Estimates, from a fitted model

Columns: ML-estimated Debye temperature θ_D [K]; ML-estimated bulk modulus [GPa]; ML-estimated room-temperature thermal conductivity [W/(m K)]; ML-estimated volume per atom [Å³]; ML-estimated formation enthalpy [eV/at.]
NdSbTe2O (space group P4/nmm) 187 48.2 1.2 26.2 -1.51
TmFe0.75Co0.25Si2O7 532 137 3.7 11.78 -3.02
PrTeP 258 65 1.6 26.1 -1.36
Au2Ge3 211 99 22 18.74 -0.01
B2Ir2Pd (space group Cc) 296 260 19 11.21 -0.27
W2SrCuO8 336 96 2.3 12.77 -2.25
PdAl2Ca3 301 47.8 28 25.6 -0.53
Li0.88Nb3N1.04O2.96 (space group P6_3/mcm) 457 196 15 11.21 -2.10